Surrogate-model predictions for known or invented materials:

## C2/m Hf2Te(001) on P63/mmc Na3As(10-10), fit 2
ML-r²SCAN+rVV10 with HSE06 band edges results
remark: this method failed a lab check
barrier height Φ_Bn: -0.14 eV

## Sc3BiSbAu3 (space group P1)
ML-PBEsol+SOC results
ρ(300 K): 65 uOhm cm

## In0.25Ga0.75As0.1875Sb0.8125/In0.125Al0.875P0.1875Sb0.8125 heterojunction, strained to InAs (110)
ML-HSE06+SOC results
remark: this method failed a lab check
valence band lineup (In0.25Ga0.75As0.1875Sb0.8125 measured from In0.125Al0.875P0.1875Sb0.8125): 0.45 eV

## Y4Si3 (space group I-43d)
ML-HSE06 hybrid DFT results
formation energy per atom: -0.80 eV/atom

## Rh (space group Fm-3m), dilute limit of Sc doping
ML-r2SCAN meta-GGA results
solution energy referenced to the solute's elemental chemical potential: -2.36 eV

## Al28.1Zr13.9O34.2N23.8 glass
ML-r²SCAN+rVV10 results
remark: a learned potential made the glass
E_form: -2.52 eV/atom

## Mg3La in contact with AlAs (001)
ML-r²SCAN with HSE06 band edges results
remark: this method failed a lab check
barrier height Φ_Bn: 0.46 eV

## GdI2Cl (space group P2_1/m)
ML-r²SCAN+rVV10 results
compression modulus: 18.2 GPa

## InZrN2 (space group R-3m)
ML-r2SCAN meta-GGA results
formation energy per atom: -0.84 eV/atom

## Er4MgHgS8 (space group Fd-3m), Ca dopant on an Er site
ML-HSE06 hybrid DFT results
remark: further charges may be stable; 4f levels left out
trap level E_t − E_v (0/−1): 0.19 eV

## NaBr·2H2O (space group P21/c), Ag on O's site, in the growth that favours it most
ML-r²SCAN+rVV10 with HSE06 band edges results
remark: further charges may be stable
defect formation energy at mid-gap: 2.50 eV

## SmBiW2O9 (space group Pnma)
ML-r2SCAN meta-GGA results
electronic dielectric constant: 4.38

## Be4B on GaN(000-1)
ML-r²SCAN with HSE06 band edges results
remark: this method failed a lab check
barrier height Φ_Bn: 0.50 eV

## Td-MoTe2/monolayer SnSe2 junction
ML-r²SCAN+rVV10 with HSE06 band edges results
remark: this method failed a lab check
barrier height Φ_Bn: 0.21 eV

## TiCuRhIn (space group F-43m)
ML-r2SCAN meta-GGA results
G: 38.7 GPa

## RhGa in contact with CdSe (0001)
ML-r²SCAN with HSE06 band edges results
remark: this method failed a lab check
barrier height Φ_Bn: -0.05 eV